{"formula": "SrPdF4", "sg": "I4/mcm, no. 140", "xc": "ML-r²SCAN", "highest phonon frequency [cm-1]": 558}
{"formula": "Ba3SrZn4Sn8P16", "sg": "P3m1, no. 156", "xc": "ML-r²SCAN", "highest phonon frequency [cm-1]": 379}
{"formula": "Y2Ga12FeCoRh12", "sg": "Immm, no. 71", "xc": "ML-r²SCAN", "highest phonon frequency [cm-1]": 279}
{"formula": "AlAsO4", "sg": "P2_1/c, no. 14", "xc": "ML-r²SCAN", "highest phonon frequency [cm-1]": 939}
{"formula": "SrMo(PS4)2", "sg": "P-1", "xc": "ML-r2SCAN+U", "highest phonon frequency [cm-1]": 626}
{"formula": "double perovskite Cs2NaInF6", "xc": "ML-r²SCAN", "highest phonon frequency [cm-1]": 473}
{"formula": "La2ZnPtO6", "sg": "P2_1/c, no. 14", "xc": "ML-r2SCAN+U", "highest phonon frequency [cm-1]": 649}
{"formula": "La3MnInS7", "sg": "P6_3, no. 173", "xc": "ML-r2SCAN+rVV10", "highest phonon frequency [cm-1]": 372}
{"formula": "WAs2O7", "sg": "P-1, no. 2", "xc": "ML-r2SCAN+U", "highest phonon frequency [cm-1]": 1017}
{"formula": "Na2YScH8", "sg": "Pc, no. 7", "xc": "ML-r2SCAN+rVV10", "highest phonon frequency [cm-1]": 1527}
{"formula": "DyCu3Ni4O12", "sg": "Im-3, no. 204", "xc": "ML-r2SCAN+U", "highest phonon frequency [cm-1]": 661}
{"formula": "Zn2SnGeAs4", "sg": "I-42m, no. 121", "xc": "ML-r²SCAN", "highest phonon frequency [cm-1]": 270}
{"formula": "In6B", "sg": "Pmmn, no. 59", "xc": "ML-r²SCAN", "highest phonon frequency [cm-1]": 571}
{"formula": "KHg5Cl11", "sg": "C2/m, no. 12", "xc": "ML-r2SCAN+rVV10", "highest phonon frequency [cm-1]": 347}
{"formula": "La2Br3ClO", "sg": "I4_1md, no. 109", "xc": "ML-r²SCAN", "highest phonon frequency [cm-1]": 493}
{"formula": "Ge3Si", "sg": "P-4m2, no. 115", "xc": "ML-r²SCAN", "highest phonon frequency [cm-1]": 400}
{"formula": "Ca3AlN3", "sg": "Cmcm, no. 63", "xc": "ML-r²SCAN", "highest phonon frequency [cm-1]": 779}
{"formula": "CoSnMoO6", "sg": "I-4, no. 82", "xc": "ML-r2SCAN+U", "highest phonon frequency [cm-1]": 819}
{"formula": "RbGeI3", "sg": "Pna2_1, no. 33", "xc": "ML-r2SCAN+rVV10", "highest phonon frequency [cm-1]": 179}
{"formula": "Ba2CaZnF8", "sg": "P4/mmm", "xc": "ML-r²SCAN", "highest phonon frequency [cm-1]": 466}
{"formula": "Sr2MnTiS5", "sg": "Cmc21", "xc": "ML-r²SCAN", "highest phonon frequency [cm-1]": 383}
{"formula": "HfNaO4", "sg": "P2/c, no. 13", "xc": "ML-r2SCAN+U", "highest phonon frequency [cm-1]": 1111}
{"formula": "NiCuAs2", "sg": "P-3m1", "xc": "ML-r²SCAN", "highest phonon frequency [cm-1]": 260}
{"formula": "Ca2SrSc2O6", "sg": "I4/mmm, no. 139", "xc": "ML-r²SCAN", "highest phonon frequency [cm-1]": 760}
{"formula": "Ti4CuNiS4N4", "sg": "P42_12, no. 90", "xc": "ML-r²SCAN", "highest phonon frequency [cm-1]": 726}
{"formula": "CsSb3Ir6S9O44", "sg": "R-3, no. 148", "xc": "ML-r2SCAN+U", "highest phonon frequency [cm-1]": 1234}
{"formula": "Mn8Fe2P2O13", "sg": "C2/m", "xc": "ML-r2SCAN+U", "highest phonon frequency [cm-1]": 970}
{"formula": "VTe8Pt4", "sg": "P4/mmm, no. 123", "xc": "ML-r²SCAN", "highest phonon frequency [cm-1]": 213}
{"formula": "NdTaO4", "sg": "C2/c", "xc": "ML-r²SCAN", "highest phonon frequency [cm-1]": 831}
{"formula": "MoZn5", "sg": "P6_322, no. 182", "xc": "ML-r²SCAN", "highest phonon frequency [cm-1]": 264}
{"formula": "BaMg2Zr2O7", "sg": "I4/mmm", "xc": "ML-r²SCAN", "highest phonon frequency [cm-1]": 799}
{"formula": "LiMgBr3", "sg": "C222, no. 21", "xc": "ML-r2SCAN+rVV10", "highest phonon frequency [cm-1]": 343}